Rough figures, taken from calculations and perturbed at random

## monoclinic HfO$_{2}$ in #14, vacancy–fluorine defect pair (V$_\text{O}$–F$_\text{O}$)
approximate hybrid DFT (HSE06) results
binding energy of the complex for F$_\text{O}^{+}$ + V$_\text{O}^{-}$ -> (F$_\text{O}$–V$_\text{O}$)$^{0}$ (positive if bound): 0.65 eV